Surrogate-model predictions

ZrSiO₄ (zirconium silicate) (space group I4₁/amd, tetragonal), O-vacancy-assisted migration of O-site S, zircon-type, charge state 0; ML-predicted r2SCAN; migration barrier: 3.97 eV
In₂O₃ (indium oxide) (space group Ia3̄, cubic), interstitial Hf diffusion, bixbyite, charge state +2; ML-estimated r2SCAN; migration barrier: 1.9 eV
HfO2 (space group P21/c), In migration by the interstitial mechanism, monoclinic, charge +3; surrogate r2SCAN; migration barrier: 2.36 eV
SnO₂ (tin dioxide) (space group P4₂/mnm, tetragonal), interstitial Cr diffusion, rutile, charge state +1; estimated HSE06; migration barrier: 0.55 eV
ZnTe (zinc telluride), interstitial Hf diffusion, charge state +2; ML-predicted r2SCAN; migration barrier: 1.41 eV
ZrO₂ (zirconia) (space group P4₂/nmc, tetragonal), interstitial Ar diffusion, tetragonal, charge state 0; ML-predicted r2SCAN; migration barrier: 1.17 eV
SiC (silicon carbide) (space group P6₃mc, hexagonal), interstitial Sn diffusion, 4H, charge state +4; surrogate HSE06; migration barrier: 3.72 eV
WSe₂ (tungsten diselenide) (space group P6₃/mmc, hexagonal), interstitial Ni diffusion, bulk 2H, charge state +2; ML-estimated r2SCAN; migration barrier: 1.13 eV
YOF (space group R-3m), Au migration by the interstitial mechanism, rhombohedral, charge +1; ML-r2SCAN; migration barrier: 1.38 eV
WS₂ (tungsten disulfide) (space group P6₃/mmc, hexagonal), interstitial I diffusion, bulk 2H, charge state -1; ML-estimated HSE06; migration barrier: 0.96 eV
Co (cobalt) (space group P6₃/mmc, hexagonal), Co-vacancy-assisted migration of Co-site O, hcp; ML-r2SCAN; migration barrier: 0.87 eV
Y₃Al₅O₁₂ (YAG) (space group Ia3̄d, cubic), interstitial C diffusion, garnet, charge state +2; ML-r2SCAN; migration barrier: 1.18 eV
LaAlO3 (space group R-3c), H migration by the interstitial mechanism, rhombohedral, charge -1; ML-estimated r2SCAN; migration barrier: 0.94 eV
ZnSe (space group F-43m), Zr migration by the interstitial mechanism, zinc-blende, charge +2; ML-r2SCAN; migration barrier: 1.35 eV
YF₃ (yttrium fluoride) (space group Pnma, orthorhombic), interstitial Re diffusion, orthorhombic, charge state +3; surrogate r2SCAN; migration barrier: 2.15 eV
BeO (beryllium oxide) (space group P6₃mc, hexagonal), interstitial Y diffusion, wurtzite, charge state +3; surrogate r2SCAN; migration barrier: 1.99 eV
ZnS (space group F-43m), Mo migration by the interstitial mechanism, zinc-blende, charge +4; ML-HSE06; migration barrier: 1.61 eV
ZnO (zinc oxide), interstitial Co diffusion, charge state +1; ML-predicted HSE06; migration barrier: 0.74 eV
MoS2 (space group P63/mmc), Cl migration by the interstitial mechanism, bulk 2H, charge +1; ML-estimated r2SCAN; migration barrier: 0.69 eV
LiTaO₃ (lithium tantalate) (space group R3c, rhombohedral), interstitial Ru diffusion, rhombohedral, charge state 0; ML-HSE06; migration barrier: 1.36 eV
Sc₂O₃ (scandium oxide) (space group Ia3̄, cubic), Sc-vacancy-assisted migration of Sc-site Fe, bixbyite, charge state +2; ML-predicted HSE06; migration barrier: 2.97 eV
BN (boron nitride) (space group P6₃/mmc, hexagonal), interstitial Re diffusion, hexagonal, charge state +2; surrogate r2SCAN; migration barrier: 0.54 eV
Y₂O₃ (yttrium oxide) (space group Ia3̄, cubic), interstitial Hf diffusion, bixbyite, charge state +2; ML-predicted r2SCAN; migration barrier: 2.18 eV
CdTe (cadmium telluride), interstitial Hf diffusion, charge state +2; estimated r2SCAN; migration barrier: 1.25 eV